Neural-network predictions (not calculations).

calcium indium phosphide Ca$_{3}$In$_{2}$P$_{4}$ [C2/c, No. 15] by ML-r²SCAN+rVV10 => Debye characteristic temperature 326 K
La$_{9}$Mg$_{12}$Sc$_{4}$Ti$_{2}$ intermetallic [C2/m, No. 12] by ML-r²SCAN => unscreened Drude plasma energy 1.7 eV
BaIn$_{4}$As$_{4}$S [R3m, No. 160], 300 K by ML-r²SCAN => κ$_{ph}$ with boundary scattering for 100 nm grains 3.4 W/mK
Au$_{8}$RhSr$_{2}$ intermetallic [Immm, No. 71] by ML-r²SCAN => 633 nm reflectance 59 %
gadolinium titanium oxide GdTi$_{2}$O$_{5}$ [Pbam, No. 55] by ML-r²SCAN+U => vibrational free energy at 200 K 57 meV/atom
CsThBS$_{4}$ [P2$_{1}$/m, No. 11] by ML-r²SCAN+rVV10 and r²SCAN => electron polaron coupling constant α 3.6
CaFe$_{2}$SiIr [I4mm, No. 107] by ML-r²SCAN => A^U 0.4
InZn$_{2}$Pd intermetallic [P4/mmm, No. 123] by ML-r²SCAN => ε$_{1}$ at 633 nm -20